Estimated by a model fitted to DFT

Formula & Method & Remark & W$_{sep}$ [J m⁻²] \\
\hline
tetragonal MoO$_2$(100)/orthorhombic Li$_2$PdO$_2$(001) & estimated r²SCAN+rVV10 & this method failed a lab check: work of separation & 0.58 \\
tetragonal Ga$_2$AsP(100) [zincblende (110)]/trigonal CaMg$_2$Sb$_2$(0001) & estimated r²SCAN+rVV10 & - & 0.88 \\
cubic TiN(100)/cubic LaRu$_2$(110) & estimated r²SCAN+rVV10 & - & 2.75 \\
CsCl-type ErMg(111)/cubic CaTe(100) & estimated r²SCAN+rVV10 & this method failed a lab check: work of separation & 0.99 \\
tetragonal TaAs(001)/orthorhombic Ba$_2$ZnBi$_2$(010) & estimated r²SCAN+rVV10 & this method failed a lab check: work of separation & 1.58 \\
hexagonal Nb$_2$AlC(0001)/cubic Cs$_2$SnCl$_6$(111) & estimated r²SCAN+rVV10 & this method failed a lab check: work of separation & 1.94 \\
tetragonal WSi$_2$(101)/hexagonal MoSe$_2$(0001) & estimated r²SCAN+rVV10 & this method failed a lab check: work of separation & 0.36 \\
Pnma Mg2SiO4(010) on Cmcm Al2TiO5(010) & estimated r²SCAN+rVV10 & - & 1.06 \\
trigonal ZrTe$_2$(0001)/cubic Ca$_3$SnO(100) & estimated r²SCAN+rVV10 & this method failed a lab check: work of separation & 0.89 \\
tetragonal Nb$_3$Si(100)/cubic PdCu$_3$(100) & estimated r²SCAN+rVV10 & - & 3.74 \\
Fd-3m ScNi2(111) on P-3m1 Ge2As2Te5(0001) & estimated r²SCAN+rVV10 & this method failed a lab check: work of separation & 2.55 \\
P-4m2 CdZnTe2(100) [zincblende (110)] on P-4m2 InGaSb2(100) [zincblende (110)] & estimated r²SCAN+rVV10 & - & 0.98 \\